* (0001)-oriented Rh2Ni2Ca3As4 surface [P-3m1]: ML-r2SCAN meta-GGA E_vac − E_F 2.17 eV
* TiSb2/3C-SiC(100) interface: ML-r2SCAN meta-GGA interfacial energy per unit area (γ_int) 2.01 J m⁻²
* hexagonal NiSb(10-10) contact on pyrochlore La2Sn2O7(100): ML-r2SCAN+rVV10 with HSE06 band edges (remark: this method failed a lab check) n-type Schottky barrier height 1.33 eV
* Zr3GeC [Cmcm]: ML-r2SCAN meta-GGA α_V/3 at 300 K 6.9 ppm/K
* Ti3O3N2 [Cm], vanadium dopant on a Ti site: ML-r2SCAN with HSE06 band edges (remark: further charges may be stable) charge-state transition level (0/+1) referenced to the VBM 1.90 eV
* S impurity in Pd at T = 450 K: ML-r2SCAN meta-GGA grain boundary segregation free energy -1.14 eV
* Ta2VC3 [Immm], (001) surface: ML-r2SCAN meta-GGA surface energy σ 1.61 J m⁻²
* Ca4Zn4Co3Bi2As3 [P4/nmm]: ML-HSE06 hybrid DFT estimated bandgap 0.00 eV